formula  functional  remark  separation work [J m⁻²]
Pnma Ca3SiO(001) on Fd-3m Ge(100)  ML-r2SCAN+rVV10  this method failed a lab check  1.72
Fddd TiSi2(111) on Pnma TlF3(010)  ML-r2SCAN+rVV10  this method failed a lab check  2.83
Fm-3m ThO2(110) on I4/mmm Cs2HgO2(001), fit 2  ML-r2SCAN+rVV10  this method failed a lab check  0.59
Pm-3m RbHgF3(110) on top of P-4m2 Ga2AsP(100) [zincblende (110)]  ML-r2SCAN+rVV10  this method failed a lab check  1.45
F-43m aluminum arsenide (110) on top of P4/nmm lanthanum copper oxyselenide (102)  ML-r2SCAN+rVV10  this method failed a lab check  0.89
Fm-3m Pt(111) on I4/mmm La2O2Te(103), fit 4  ML-r2SCAN+rVV10  this method failed a lab check  1.73
Im-3m tantalum(100) on top of Pbam Bi2Al4O9(001)  ML-r2SCAN+rVV10  this method failed a lab check  3.05
Pnma antimony trisulfide (100) on top of Pmc2_1 InGaN2(100) [wurtzite (11-20)]  ML-r2SCAN+rVV10  this method failed a lab check  0.92
F-43m zinc telluride (100) on top of P3_121 aluminum arsenate (0001), lattice match 2  ML-r2SCAN+rVV10  this method failed a lab check  0.93
P4/nmm thulium oxyiodide (001) on top of F-43m SiGe(110)  ML-r2SCAN+rVV10  this method failed a lab check  0.20
F-43m cadmium selenide (110) on top of Imma barium metaplumbate (001), lattice match 3  ML-r2SCAN+rVV10  this method failed a lab check  1.23
I4/mmm Y2BiO2(001) on Pbam PbZrO3(001)  ML-r2SCAN+rVV10  this method failed a lab check  2.08
Fm-3m lead sulfide (100) on top of Cmcm sodium tetrafluoroaluminate (010)  ML-r2SCAN+rVV10  this method failed a lab check  0.30
P6_3/mmc Ti2AlC(0001) on top of Pmc2_1 ScAlN2(010) [wurtzite (10-10)]  ML-r2SCAN+rVV10  this method failed a lab check  2.93
Pmmn Ag3Sn(100) on top of P2_1/c molybdenum dioxide (100)  ML-r2SCAN+rVV10  this method failed a lab check  0.98
P3_121 selenium(10-10) on top of P-4m2 Si3Ge(112) [diamond structure (110)]  ML-r2SCAN+rVV10  this method failed a lab check  1.55
Im-3m cesium(110) on top of I4_122 cadmium diarsenide (100), lattice match 2  ML-r2SCAN+rVV10  this method failed a lab check  0.87
I4/mmm TiAl3(112) on F-43m InP(110), fit 2  ML-r2SCAN+rVV10  this method failed a lab check  1.51
Pm-3m Ba3SnO(100) on top of I4/mmm titanium trialuminide (001)  ML-r2SCAN+rVV10  this method failed a lab check  1.75
Fm-3m dysprosium dihydride (110) on top of R-3 Te4O9(0001)  ML-r2SCAN+rVV10  this method failed a lab check  2.92
P-6c2 BaTiSi3O9(0001) on top of Fm-3m calcium fluoride (111)  ML-r2SCAN+rVV10  this method failed a lab check  1.02
R3m KNO3(11-20) on P-4m2 GdGaP2(100) [zincblende (110)], fit 2  ML-r2SCAN+rVV10  this method failed a lab check  0.61
P-3m1 magnesium chloride (0001) on top of P2_1/c Ba2Bi2O5(100)  ML-r2SCAN+rVV10  this method failed a lab check  0.18
P212121 Ag2GeO3(010) on Fm-3m NdTe(100)  ML-r2SCAN+rVV10  this method failed a lab check  2.40